Surrogate-model predictions for possibly hypothetical materials

La2O2Te(101)/InP(111)B | ML-r2SCAN+rVV10 (remark: this method failed a lab check) | work of separation 1.05 J/m²
hexagonal Ni3Ta10S7 (No. 194) | ML-PBEsol + spin-orbit coupling | ρ(300 K) 158 μΩ-cm
monoclinic ScCoCa2O6 (No. 14), (100) facet | ML-r2SCAN+U | ionization potential (IP) 6.14 eV
monoclinic Sr6Si2O (No. 14), chlorine interstitial defect | an ML model of the study of a defect (r2SCAN, against HSE06's band edges) (remark: further charges may be stable) | ΔE_f of the defect at midgap under optimal growth conditions for its formation 0.68 eV
orthorhombic MgCaS2 (No. 59), (021) facet | ML-r²SCAN | ionization potential (IP) 5.37 eV
Y2MgSe4 spinel | ML-r2SCAN and r2SCAN+rVV10 | static k value 12.1
Ba2NiUO6 (P21/c), (001) surface | ML-r²SCAN | specific surface energy 0.93 J/m²
MgSiSb2 (I-42d), Ga on Mg's site, in the growth that favours it most | ML-r2SCAN with HSE06 band edges (remark: further charges may be stable) | defect formation energy at mid-gap 0.60 eV
cubic Sr3TeSe2 (No. 215) | ML-r2SCAN and r2SCAN+rVV10 | optical permittivity ε_opt 3.95
hexagonal ruthenium metal (No. 194), dilute-limit Sr incorporation | ML-r²SCAN | ΔH_sol (elemental solute reference) 4.83 eV
monoclinic bismuth orthoborate (No. 15), (100) facet | ML-r²SCAN | specific surface energy 0.45 J/m²
SiGe(100) with a Zr3Cu4Si2 overlayer | ML-r2SCAN with HSE06 band edges (remark: this method failed a lab check) | n-SBH 0.47 eV